# A fitted model's guesses for real and hypothetical materials

Formula; Functional; Remark; Work of separation [J/m²]
Li(111)/NiGe(101) interface; ML-r2SCAN+rVV10; this method failed a lab check; 2.35
V3B4(001)/Si(100) interface; ML-r2SCAN+rVV10; this method failed a lab check; 3.75